ML-r2SCAN+rVV10 predicts that YTa3O6 [P6322] (temperature: 300) has an average LTC at 300 K excluding isotope scattering, from r2SCAN Boltzmann transport calculations of 33 W/m-K.